R-3m RbErS2(10-11) on F-43m InP(111)B by ML-r2SCAN+rVV10 with HSE06 band edges (remark: 4f levels left out) → conduction band discontinuity ΔEc (positive if higher in RbErS2) 0.43 eV
orthorhombic LaCrO3(001)/rhombohedral InSe(0001) interface by ML-r2SCAN+rVV10 with HSE06 band edges → conduction band discontinuity ΔEc (positive if higher in LaCrO3) 2.85 eV